Compound; Symmetry; System; Functional; Remark; Result
scheelite-type HfGeO4 (001)/orthorhombic Sr2SnS4 (100) heterostructure; -; -; ML-r2SCAN+rVV10 with HSE06 band edges; -; band offset VBM(HfGeO4) − VBM(Sr2SnS4) -2.36 eV
trigonal NiGeO3; P3; V_Ni, in the growth that favours it most; ML-r2SCAN with HSE06 band edges; further charges may be stable; defect formation enthalpy with the Fermi energy at midgap 2.18 eV
P2/c ScTaO4(010) on Pnma GeSe(100); -; -; ML-r2SCAN+rVV10; this method failed a lab check; work of separation 0.44 J m⁻²
trigonal La2H2I3Cl; P3m1; -; ML-HSE06 hybrid DFT; -; predicted energy gap 4.06 eV
monoclinic AgMoO3F; P21/m; -; ML-r2SCAN meta-GGA; without LO-TO splitting; highest phonon wavenumber at q = 0 (without LO–TO splitting) 958 1/cm
rhombohedral nickel(III) fluoride; R-3; -; ML-PBEsol+U; -; εs 6.8
amorphous AlNbO4 on Si; -; -; ML-r2SCAN with hybrid band edges; "a learned potential made the glass; this method failed a lab check"; conduction band offset (barrier for electrons) 0.45 eV
tetragonal SrMgInN(001) surface; P4/mmm; -; ML-r2SCAN meta-GGA; -; work function Φ 2.96 eV
Co0.69B0.16Nb0.15 metallic glass; -; -; ML-r2SCAN meta-GGA; "a learned potential made the glass; the modulus is about 15% above a fully relaxed glass's"; modulus of elasticity 176 GPa
rhombohedral HfMg6O8; R-3; -; ML-r2SCAN meta-GGA; -; ΔEf -3.03 eV atom⁻¹
tetragonal NaInSn2P4; I-4; neutral V_Sn, Sn-rich; ML-r2SCAN meta-GGA; -; energy of formation 1.86 eV
Mg3SbN; Pm-3m; (110) surface, from the bulk band edges; ML-HSE06 hybrid DFT; -; valence band maximum below the vacuum level 3.23 eV
Zn; Im-3m; dilute Ir solute; ML-r2SCAN meta-GGA; -; solution enthalpy referenced to the pure solute element -0.61 eV
cubic TiCoSb (110)/orthorhombic MoO3 (100) heterostructure; -; -; ML-r2SCAN+rVV10 with HSE06 band edges; -; band offset VBM(TiCoSb) − VBM(MoO3) 2.33 eV
orthorhombic Co3Cu5(120) surface; Pmmm; -; an ML model of the study of adsorption in HSE06+D4 (starting from r2SCAN+rVV10's structures); -; HSE06+D4 adsorption energy of sulfur -1.93 eV
GaAs0.4375Sb0.5625/Zn0.4375Cd0.1875Mg0.375S0.625Se0.375 on In0.5Ga0.5As(001); -; -; ML-HSE06+SOC; this method failed a lab check; band offset VBM(GaAs0.4375Sb0.5625) − VBM(Zn0.4375Cd0.1875Mg0.375S0.625Se0.375) 1.87 eV
ZrRu2 on AlSb(110); -; -; ML-r2SCAN meta-GGA; -; interfacial energy σ 0.42 J m⁻²
NbGa3/Si (111) Schottky contact; -; -; ML-r2SCAN with HSE06 band edges; this method failed a lab check; ΦBn 0.53 eV
monoclinic Rb12O5F2; C2/m; -; ML-HSE06 hybrid DFT; -; predicted energy gap 1.99 eV
SiO2/HfO2 (amorphous, oxide dipole layer with Gd/V = 50/50, Gd + V dose: 10.9×10¹⁴ atoms/cm²); -; -; ML-r2SCAN meta-GGA; "a learned potential made the glass; this method failed a lab check; the HfO2 is largely crystalline"; threshold-voltage change (ΔVTH) -0.259 V
tetragonal SrPd2Ge2; I4/mmm; single Ge ↔ Pd site swap, charge: 0; ML-r2SCAN meta-GGA; -; formation energy of a close antisite pair 1.14 eV
Hf5BN3; Cm; (221) surface; ML-r2SCAN meta-GGA; -; work function Φ 3.30 eV
cubic ordered Mg0.25Zn0.75Te; P-43m; Zn_i; ML-r2SCAN+rVV10 with HSE06 band edges; further charges may be stable; (0/+) CTL above the VBM 1.56 eV
tetragonal Li5Al3B2Te10; I-4; -; ML-HSE06 hybrid DFT; -; predicted energy gap 2.70 eV